1. Zr₃NbMn₈ (P3̄, No. 147): ML-r²SCAN worst-axis resistivity scaling figure of merit ρ0 × λ 44.2 ×10⁻¹⁶ Ω m²
2. Ho₃Al₂₄Cr₁₂Si₂Ru₆ (I4/mmm, No. 139): ML-r²SCAN (remark: 4f moments left out) mean-field critical temperature 1256 K